Sc2TaC3 (space group Immm) was studied in ML-r²SCAN, where its electrical resistivity at 300 K equals 16.8 uOhm cm.
Within ML-r²SCAN, Cr2YLaC3 (space group C2/m) is found to have an electrical resistivity at 300 K of 96 uOhm cm.
Within ML-PBEsol + spin-orbit coupling, Mo6Ce2LaN3 (space group C2/m) is found to have an electrical resistivity at 300 K of 83 uOhm cm.
Within ML-GGA-PBEsol, Cu3PdNb2 (space group P6_3/mmc) is found to have an electrical resistivity at 300 K of 32.9 uOhm cm.
LiCaPt2Sb2 (space group P-3m1) was studied in ML-r²SCAN, where its electrical resistivity at 300 K equals 32.1 uOhm cm.
AlGa2Ag3 (space group P-62c) was studied in ML-r²SCAN, where its electrical resistivity at 300 K equals 10.5 uOhm cm.
Within ML-r²SCAN, Zr5ScC6 (space group C2/m) is found to have an electrical resistivity at 300 K of 13.9 uOhm cm.
Ta2TiZnSe2 (space group Cmmm) was studied in ML-PBEsol + spin-orbit coupling, where its electrical resistivity at 300 K equals 50 uOhm cm.